Output of a DFT surrogate for real and hypothetical materials (not first-principles results):

ML-r²SCAN+rVV10 with HSE06 band edges predicts that a Fm-3m lanthanum antimonide (100)/Fd-3m carbon(110) stack (remark: this method failed a lab check) has an electron barrier of 4.09 eV. ML-r²SCAN+rVV10 gives Zr5Ir(201) in C2/m a work function of 3.55 eV.